Calculated results with some random noise added

4H-SiC [P6_3mc], Sc-for-Si substitution adjacent to a Be-for-Si substitution
functional: approximate HSE
remark: Be_Si–Sc_Si can rearrange into a lower defect
pair binding energy (energy cost of separating the pair) for Be_Si²⁻ + Sc_Si⁻ -> (Be_Si-Sc_Si)³⁻: -0.65 eV

zincblende GaAs [F-43m], Mg-for-Ga substitution adjacent to a B-for-Ga substitution
functional: approximate HSE
pair binding energy (energy cost of separating the pair) for B_Ga⁰ + Mg_Ga⁻ -> (B_Ga-Mg_Ga)⁻: 0.3 eV